Surrogate-model predictions.

| Compound | Space group | Functional | Remark | Result |
|---|---|---|---|---|
| amorphous SiO2/HfO2 stack with an oxide layer whose cations are 75% rubidium and 25% niobium | - | ML-r2SCAN | a learned potential made the glass; this method failed a lab check; the HfO2 is largely crystalline | threshold voltage shift -1.645 V |
| Al4SrBa | Imm2 | ML-r2SCAN | - | shear modulus 32.4 GPa |